Read every value below as a machine-learned estimate of what the stated method would give, not as a calculation or measurement. Some random noise has been added.

The surrogate r²SCAN result for the interface segregation energy of the C-on-Si substitution sitting between the a-Al0.6Si0.4O1.7 film and the Si (001) surface (remark: an idealized interface; a learned potential made the glass) is about -0.6 eV.
[surrogate r²SCAN] The segregation energy (dopant energy at the best interface site minus that inside the semiconductor) for one In atom in place of a host Si atom at an interface site in the LaCu2/Si (001) stack (remark: an idealized interface) is about -2.0 eV.
Our surrogate r²SCAN estimate of the interfacial dopant segregation energy for one Be atom in place of a host Si atom placed at the YAs-on-Si (001) interface (remark: an idealized interface) is -1.4 eV.
System: an interface between BaGe and Si (001) containing an interstitial Au atom (remark: an idealized interface); functional: surrogate r²SCAN; bulk-to-interface transfer energy (dopant energy at the best interface site minus that in the semiconductor): -3.26 eV.
The segregation energy (dopant energy at the best interface site minus that inside the semiconductor) for substitutional Zn on the Si site sitting between the NiB film and the Si (110) surface (remark: an idealized interface), according to surrogate r²SCAN, is -1.74 eV.
For the segregation energy per atom (most stable interface position minus a position inside the semiconductor) for the Sn_Si substitutional defect at the boundary between Si (001) and a film of a-Ta0.6Si0.4O2.3 (remark: an idealized interface; a learned potential made the glass), the surrogate r²SCAN value is -0.31 eV.
The value we adopt for the surrogate r²SCAN segregation energy (energy change on moving the dopant from inside the semiconductor to its most stable interface site) of an interstitial Mo atom at the interface of a-Sc0.6La0.4O1.5 on Si (001) (remark: an idealized interface; a learned potential made the glass) is about 0.2 eV.
Note that the surrogate r²SCAN interface segregation energy (lowest-energy interface site minus semiconductor bulk site) for P on a host lattice site at the interface between Li and Ge (110) (remark: an idealized interface) is -1.3 eV.
The surrogate r²SCAN prediction for the interface segregation energy (referenced to the dopant inside the semiconductor, negative if the best interface site attracts it) of Mg at a site normally held by Si located at the Si (111)/TaN boundary (remark: an idealized interface) is about -3.96 eV.
For reference, the surrogate r²SCAN segregation energy per atom (most stable interface position minus a position inside the semiconductor) for the vanadium interstitial at the boundary between Si (001) and a film of a-Ta0.7La0.3O2.2 (remark: an idealized interface; a learned potential made the glass) is about -0.7 eV.
